Values estimated by a neural network for possibly hypothetical materials (not calculations)

formula  space group  functional  remark  result
BaSr5V2O8(PO4)2  P-1  ML-DFT-r2SCAN  without LO-TO splitting  highest zone-center phonon frequency 1075 cm⁻¹
monoclinic RbCeNiSe3  Cm, monoclinic  ML-r2SCAN+rVV10  -  hole mass 6.6 m_e